Estimates, from a fitted model

Columns: ML-estimated room-temperature thermal conductivity [W/m·K]; ML-estimated hardness [gigapascals]; ML-estimated Debye temperature [kelvins]; ML-estimated shear modulus [gigapascals]
ZnAs1.22SnP0.78 | 3.0, 5.2, 305, 36
PdZr2Se6 | 5.3, 1.79, 202, 21
Nd0.02Yb0.98VO4 | 4.2, 7.8, 424, 55
CrOI [Pmmn] | 6.3, 4.62, 238, 23
Zr5.287Nb0.933Mn0.73Te2.05 | 4.6, 5.9, 279, 58
Si0.7Ge0.3O2.03H0.06 [#136] | 15, 20.3, 878, 130
InAsSe [#62] | 2.4, 1.66, 192, 17
Ca3GaSb3 | 1.5, 2.79, 246, 24
Zn0.62Be0.38Se | 5.9, 2.41, 315, 36
La2.964Sr0.036Fe5O12 [Ia-3d] | 4.5, 9.8, 476, 62
Lu3La5Se12 | 1.1, 2.48, 227, 31
Ir3Si3.5Sn3.5 [#229] | 5.5, 8.9, 338, 80
KAg5Se3 | 0.25, 0.56, 160, 13
CsMgBi [#129] | 1.9, 1.29, 159, 12
Tm0.07Fe6.93Te2 | 6.1, 3.98, 246, 34
CsBS2 [#166] | 1.4, 1.34, 144, 5.5
Co2Si3 | 26, 13.8, 605, 100
Cu3NbS3.47Se0.53 | 2.8, 3.53, 287, 27
cesium selenide | 0.78, 0.401, 114, 5.8
LiY0.97Er0.03F4 | 5.3, 2.62, 426, 35
CaMg(TiO3)2 | 2.9, 9.3, 667, 100
Nb2CrS0.8Se3.2 | 1.6, 4.13, 280, 50
V2PdS6 | 13, 2.86, 286, 25
BaC7N10 [#7] | 4.0, 3.51, 299, 13